| Compound | Space group | System | Functional | Remark | Result |
|---|---|---|---|---|---|
| Ni2Ga3Ge2 | C2/m | - | ML-DFT-r2SCAN | - | elastic shear modulus 42.0 GPa |
| amorphous Ta71Si21Zr8 oxide | - | - | ML-r²SCAN with HSE06's shift | a learned potential made the glass; this method failed a lab check | predicted Tauc gap 4.84 eV |
| LuY3Ti4O14 | R-3m | Ru interstitial, in the growth that favours it most | ML-r²SCAN with HSE06 band edges | further charges may be stable | defect formation energy E^f for a mid-gap Fermi level 2.62 eV |
| ZrSc2Ni12 | P4/mmm | - | ML-DFT-r2SCAN | - | predicted bandgap 0.00 eV |
| amorphous Si98Ti2 oxide | - | - | ML-DFT-HSE06 | a learned potential made the glass | predicted bandgap energy with band tails included 5.95 eV |
| AgCuPO4 | P21/c | Ag self-interstitial, in the growth that favours it most | ML-r²SCAN with HSE06 band edges | further charges may be stable | defect formation energy E^f for a mid-gap Fermi level 1.25 eV |
| tetragonal W2B(001) contact to orthorhombic BeSiN2(100) | - | - | ML-r²SCAN+rVV10 with HSE06 band edges | this method failed a lab check | E_c − E_F at the interface 3.17 eV |
| Ti5CN4 | P63/mmc | - | ML-DFT-r2SCAN | - | bulk elastic modulus 290 GPa |
| ordered CdSe0.2S0.8 | I-4m2 | - | ML-HSE06+D3 | - | predicted bandgap 1.98 eV |
| Pd5Sn2S3 | Pmmn | - | ML-DFT-r2SCAN | - | predicted bandgap 0.00 eV |
| ScMnRh2 | Fm-3m | - | ML-BEEF-vdW | - | predicted bandgap 0.00 eV |
| Co6NbTe3 | P21/m | - | ML-DFT-r2SCAN | - | elastic shear modulus 26.0 GPa |
| GeSb2Te4 | R3m | substitutional Al on the Ge site | ML-r²SCAN+rVV10 with HSE06 band edges | further charges may be stable | (0/−) acceptor level above the valence band 0.14 eV |
| Gd2Mg5Al3Rh5O20 | F-43m | - | ML-DFT-HSE06 | - | predicted bandgap 3.23 eV |
| Co0.68Ge0.06Sb0.26 metallic glass | - | - | ML-r²SCAN with HSE06's shift | a learned potential made the glass; this method failed a lab check | predicted Tauc gap 2.46 eV |
| GaAlSbAs | R3m | - | ML-r²SCAN+rVV10 | - | elastic shear modulus 37.5 GPa |
| cubic PbTiO3(100)/orthorhombic Ca3SiO(100) junction | - | - | ML-r²SCAN+rVV10 | this method failed a lab check | work of interfacial separation 1.89 J/m2 |
| LuBiO3 | Pnma | - | ML-DFT-r2SCAN | - | valence-band hole effective mass 1.58 m_e |
| amorphous Al90Sc10 oxynitride with 50% N | - | - | ML-DFT-r2SCAN | a learned potential made the glass | static relative permittivity 10.6 |
| trigonal CaCd2As2(0001)/orthorhombic SrZnO2(101) heterojunction | - | - | ML-r²SCAN+rVV10 with HSE06 band edges | - | valence band offset E_v(CaCd2As2) − E_v(SrZnO2) 2.33 eV |
| junction between AgTa0.75Nb0.25O3 and KNbO3 grown on BaZr0.75Ti0.25O3(001) | - | - | an ML model of a dielectric-dependent hybrid + SOC | this method failed a lab check | conduction band offset E_c(KNbO3) − E_c(AgTa0.75Nb0.25O3) -0.45 eV |
| cubic GdSb(100) contact to rhombohedral Ba3W2O9(11-20) | - | - | ML-r²SCAN+rVV10 with HSE06 band edges | this method failed a lab check; 4f levels left out | E_c − E_F at the interface 1.15 eV |
| MgCd2Se3 | Cc | (010) surface, from the bulk band edges | ML-r²SCAN+rVV10 | - | ionization potential (IP) 6.27 eV |
| MgSn2O5 | Cmcm | substitutional N on the O site, in the growth that favours it most | ML-r²SCAN with HSE06 band edges | further charges may be stable | defect formation energy E^f for a mid-gap Fermi level 3.05 eV |